Machine-learning estimates, not calculations

- P6₃/mcm Ti₅Si₃ (0001) grown on Fd3̄m Bi₂Ru₂O₇ (111): estimated r2SCAN+rVV10 separation work 4.51 J/m2
- Pm3̄m TaIr₃ (100) grown on Fd3̄m LuRh₂ (100): estimated r2SCAN+rVV10 separation work 5.21 J/m2
- Fd-3m TiW(110) [bcc (110)] on Cmcm TlI(001): estimated r2SCAN+rVV10 (remark: this method failed a lab check: work of separation) separation work 1.41 J/m2
- I4/mmm Sr3Ti2O7(001) on Pm-3m TlBr(100): estimated r2SCAN+rVV10 separation work 0.41 J/m2
- F4̄3m SiC (100) grown on F4̄3m NbRuSb (100): estimated r2SCAN+rVV10 separation work 4.29 J/m2
- P6₃/m Ti₃Se₄ (101̄0) grown on Pbcn Mo₂C (010): estimated r2SCAN+rVV10 separation work 2.45 J/m2
- Fm3̄m ThSe (100) grown on Pm3̄m Ni₃Si (111): estimated r2SCAN+rVV10 separation work 2.7 J/m2
- Pm-3m NbRh3(100) on F-43m Li2AgSb(110): estimated r2SCAN+rVV10 (remark: this method failed a lab check: work of separation) separation work 2.82 J/m2
- Im3̄m W (100) grown on Fm3̄m KBr (100): estimated r2SCAN+rVV10 (remark: this method failed a lab check: work of separation) separation work 0.59 J/m2
- P3̄m1 PdTe₂ (0001) grown on F4̄3m ZnSe (111)B: estimated r2SCAN+rVV10 (remark: this method failed a lab check: work of separation) separation work 0.5 J/m2
- Pmmn RuB₂ (100) grown on P6₃/mmc ScTe (101̄0): estimated r2SCAN+rVV10 separation work 1.17 J/m2
- P42/mnm TiO2(100) on Fm-3m NaBr(100): estimated r2SCAN+rVV10 separation work 0.2 J/m2
- I4/mcm Hf₂Si (101) grown on Cmc2₁ Ca₃Ti₂O₇ (110): estimated r2SCAN+rVV10 (remark: this method failed a lab check: work of separation) separation work 1.71 J/m2
- P6₃/mmc Ti (0001) grown on Fm3̄m Rh₂P (111): estimated r2SCAN+rVV10 separation work 4.49 J/m2
- Fm3̄m HgPo (110) grown on P6₃/mmc BN (0001): estimated r2SCAN+rVV10 (remark: this method failed a lab check: work of separation) separation work 0.4 J/m2
- P2/c YTaO₄ (001) grown on Pm3̄m SrTiO₃ (110): estimated r2SCAN+rVV10 separation work 1.79 J/m2